Estimated by a model fitted to DFT

According to surrogate r²SCAN+rVV10, P63/mmc Os(0001) on Fm-3m Tl2PtCl6(111) (remark: this method failed a lab check: work of separation) has an interface separation energy of 1.1 J m⁻².
According to surrogate r²SCAN+rVV10, a V2C(111) (Pbcn)/NbTe4(100) (P4/mcc) junction has an interface separation energy of 2.34 J m⁻².
At the surrogate r²SCAN+rVV10 level, a ThN(111) (Fm-3m)/LaRh2(111) (Fd-3m) junction shows an interface separation energy of 2.49 J m⁻².
According to surrogate r²SCAN+rVV10, an Al(100) (Fm-3m)/Ti4O5(001) (I4/m) junction has an interface separation energy of 1.64 J m⁻².